# Output of a DFT surrogate for materials that may not exist

Q: What does ML-r2SCAN+rVV10 give for a film of cubic RbF(100) on cubic Ge(110) (remark: this method failed a lab check)?
A: The W_sep is 0.16 J/m^2.

Q: What does ML-r2SCAN+rVV10 give for Pd(111) on YB2(10−11) (aluminium diboride structure) (remark: this method failed a lab check)?
A: The W_sep is 3.89 J/m^2.

Q: What does ML-r2SCAN+rVV10 give for Ac5 La1 S4 (P4/mmm)?
A: The rigidity modulus is 30.7 GPa.

Q: What does ML-r2SCAN give for a-SiO2/a-HfO2 (oxide layer: 75% Cs + 25% Li) (remark: a learned potential made the glass; this method failed a lab check; the HfO2 is largely crystalline)?
A: The Vt shift is -2.052 V.

Task: estimate the ML-r2SCAN+U result for Cl1 H2 O1 V2 (P-4).
Answer: effective mass (holes) 9.3 mₑ

Task: estimate the ML-r2SCAN+U result for C2 Co2 Cu6 O10 Zn1 (Cmcm).
Answer: electron band mass 1.34 mₑ

Q: What does ML-r2SCAN with HSE06 band edges give for sulfur substituting for selenium in N2 Se1 Zr2 (P63/mmc) (remark: further charges may be stable)?
A: The (0/-1) defect level above the top of the valence band is 1.57 eV.

Q: What does ML-r2SCAN give for the largely disordered Ca3Sc–HfO2 interface (remark: a learned potential made the glass; this method failed a lab check)?
A: The metal gate effective work function is 3.27 eV.

Q: What does ML-r2SCAN+rVV10 give for BL ZnCdAsBr (remark: this method failed a lab check)?
A: The work of separation W_sep is 0.308 J/m^2.

Q: What does ML-r2SCAN give for O6 Se2 Te1 (P21/c)?
A: The static dielectric constant ε0 is 21.4.

Q: What does ML-r2SCAN with HSE06 band edges give for Ti2Ga on diamond(001) (remark: this method failed a lab check)?
A: The φBn is 3.69 eV.

Task: estimate the ML-r2SCAN result for amorphous TaSnTiOx (Ta:Sn:Ti = 51:36:13) (remark: a learned potential made the glass).
Answer: static dielectric constant 17.3

Q: What does ML-r2SCAN give for a (11-20)-oriented ordered SrTe0.75S0.25 surface (R3m)?
A: The γ_surf is 0.35 J/m^2.

Q: What does ML-r2SCAN+rVV10 with HSE06 band edges give for fluorine substituting for selenium in Cd2 Hg1 Mg1 Se4 (I-42m) (growth conditions most conducive to defect formation) (remark: further charges may be stable)?
A: The defect formation energy E^f for a mid-gap Fermi level is 1.49 eV.

Q: What does ML-r2SCAN give for O15 Ti2 V8 (C2/c)?
A: The predicted band gap is 0.05 eV.

Q: What does ML-r2SCAN+U give for a neutral O vacancy in LuFeAgBi3S2O14 (P1) (O-rich)?
A: The formation enthalpy is 2.65 eV.